Values estimated by a neural network for possibly hypothetical materials (not simulated directly)

Ti8MoC6Sb2 [No. 7]
functional: ML-r²SCAN
cohesive energy per atom: 6.3 eV per atom

Pr3WO6Cl3 [No. 176]
functional: ML-r²SCAN
cohesive energy per atom: 6.3 eV per atom

V2InSn [Fm-3m]
functional: ML-r²SCAN
cohesive energy per atom: 3.7 eV per atom

Mn3Zn2Al2 [No. 12]
functional: ML-r²SCAN
cohesive energy per atom: 3.0 eV per atom